Estimates, from a fitted model

# ML-estimated bulk modulus [gigapascals]; ML-estimated volume per atom V₀ [Å³]; ML-estimated coefficient of linear thermal expansion [ppm/K]
Cd6Bi5 | 37.7, 29, 17.4
MnB₀.₅Al₀.₅Cu₂ | 127, 12.0, 15.5
Ru₃Tm₂MnO₁₁ | 192, 11.1, 7.2
Fe2Gd(CuO2)4 | 139, 11.6, 7.7
Sm₂Ti₀.₆Sn₁.₄O₇ | 182, 12.8, 8.2
Ge₅Te₄S | 37.0, 26, 15.1
MnCs₂O₂ | 32.4, 23, 22.2
Cu₂ErO₄ | 161, 10.9, 10.0
Ir₆Ti₂Dy₆O₂₅ | 189, 12.0, 6.3
FeSr₂F₆ | 69, 14.5, 16.4
CoZn₂K₂Cl₂F₆ | 51, 16.4, 18.3
Cd₂CuS₃ | 67, 22, 7.6
K3MnCl5 | 19.8, 28, 30.5
FePSe₄ | 28.1, 24, 13.9
InC₂ | 86, 14.6, 11.4
PtNiAlYCe | 93, 20, 12.2
Ti₀.₇W₀.₃B₂ | 274, 8.5, 6.0
CrLaAs₃ | 96, 20, 13.7
CuH₅BrC₂O₄ | 17.9, 10.9, 22.2
Zn₂CaCsF₇ (Fd3̄m, No. 227) | 61, 14.9, 14.8
In₂Ge₄N₆C | 103, 14.2, 5.7
Re₃Y | 215, 17.6, 6.2
Ba₀.₉₈Sr₀.₀₂ | 9.3, 63, 20.6
Ba0.8K0.2O2 (I4/mmm) | 62, 16.7, 27.5